Estimates, from a fitted model

Columns: ML-estimated room-temperature resistivity [μΩ·cm]; ML-estimated formation energy [eV per atom]
Fe0.92Rh0.08 [Im-3m, no. 229] | 20.5 -0.02
CeSb2Co3 | 164 -0.47
CaAgSn | 29.9 -0.50
Fe1.94Mn0.7GeTe2 | 241 -0.23
ZrAs1.92P0.08 | 188 -1.0
Mn3.81Ge0.19 | 159 -0.07
DySn12Co4 | 68 -0.21
Fe3.3Au0.1Ge0.9 | 69 -0.08
CaIr2As2 [I4/mmm] | 111 -0.66
CeCuAl2.85Si0.15 | 43.3 -0.49
TiSiAu | 113 -0.55
CoC2 | 47.8 0.29
TlPt2 | 87 -0.14
CrPdGe | 287 -0.32
Mn2Fe1.2Co0.8P2 | 238 -0.58
GaCrSi [P6_3/mmc, no. 194] | 134 -0.21
ScYPO | 59 -2.6
AlV2B2 | 46.1 -0.63
AuIrC2 [P-6m2, no. 187] | 64 0.33
La2As | 217 -1.2
RhLaAsO [P4/nmm, no. 129] | 351 -2.1
Ce2Os3Lu | 75 -0.34
Bi2FeBa | 246 -0.42
Nb2Hf | 53 -0.05